Properties predicted by machine learning for materials that may not exist (not first-principles results)

We ran ML-r²SCAN+U on SrCo(PO4)2 (space group #2) and found that its Curie Weiss temperature is -19 K.
We ran ML-r²SCAN+rVV10 on Ba10Sr2AlSb4Au2 (space group Fmmm) and found that its reflectance (dip in reflectance) is 31.0 %.
When Sr8Mg3ZnO12 (space group #4) (300 K) is calculated with ML-r²SCAN, the frequency below which heat is carried (90%) is 217 cm-1.
We ran ML-r²SCAN on V3Fe3C4 (space group #148) and found that its interband ε2 (2 eV) is 23.3.
We ran ML-r²SCAN+rVV10 on ordered WSe0.5S1.5 (space group #194) and found that its density is 8.11 g/cm³.
We ran ML-r²SCAN+rVV10 on In4GeSb2Po (space group #121) and found that its elastic constant (C66) is 27.9 GPa.
When K2LaPaS4 (space group P2/m) is calculated with ML-r²SCAN+rVV10, the cohesive energy is 5.10 eV/atom.
We ran ML-r²SCAN on Na6Nb2O (space group P21/c) and found that its Debye temperature is 222 K.